Predictions of a model fitted to DFT for materials that may not exist (not first-principles results)

Formula, Symmetry, System, Method, Result
Rb2LaCl5, Pnma, carriers: holes, "ML-HSE06 with spin-orbit coupling where it matters, averaged at 300 K", ⟨m_h*⟩ (HSE06) 6.5 m0
Fe10MgO2(PO4)6, P-1, -, ML-r2SCAN, hole mass 43 m0